Estimates, from a fitted model

# ML-estimated forbidden gap [electron volts]; ML-estimated total thermal conductivity [W/m·K]
GaAs0.94P0.06 is 1.5, 16.9
Zr0.95Hf0.05O2 is 5.3, 5.6
Ga0.63In0.37As is 0.9, 8.8
YAgSe2 (P63/mmc) is 1.9, 0.99
K2SeMo2O10 is 3.4, 1.62
Be2SiSnP4 (I-4) is 1.8, 21.2
ZrPN3 is 3.1, 10.0
Zn0.21Cd0.79S is 2.6, 5.6
K2Be4B4S11 is 3.9, 3.49
Rb2ReBr6 is 2.0, 0.65
CaTl2As2O7 is 3.7, 1.16
AsB3 is 2.8, 46.5
Cs2Ca3Te4 is 3.3, 0.99
K2Zn0.12Be1.88Hf6O15 (Cmc21) is 5.6, 2.40
BaTm2CoO5 is 2.3, 1.98
Tb0.98Ce0.02Br2.25I0.75 (P63/m) is 3.8, 0.63
Ta2PdSe2S4 (C2/m) is 0.75, 8.0
Ba2InScTe5 is 1.2, 0.69
Mg2Os2NCl9 is 1.5, 1.76
Ag2Se0.08S0.92 is 1.1, 0.278
ErTiO3 (Pnma) is 1.3, 3.14
NaEuSiS4 is 1.9, 1.57
ErTeCl0.9Br0.1O3 is 4.1, 1.49
Ba6Ho3In3Bi4Se21 is 1.5, 0.441
CsSc(SnSe3)2 is 1.6, 0.67
CuP2Se0.92Te0.08 is 1.5, 2.70
Zn0.9Mn0.1Se is 2.8, 4.62
CuIn0.35Al0.65Se2 is 1.8, 2.12
Tl4MnF6 (R-3c) is 3.8, 0.75
Tb4InSbS9 is 2.1, 0.73
K0.2Na0.8F is 10.7, 6.6
YbMn3V2CoO11 is 2.0, 2.68